# Neural-network predictions

Compound; Symmetry; System; Functional; Result
hexagonal Zn2NiSr2As3; P6_3/mmc; -; ML-DFT (r2SCAN); estimated bandgap 0.00 eV
orthorhombic Zn5Pd6As; Immm; (121) face; ML-DFT (r2SCAN); γ_surf 1.12 J/m^2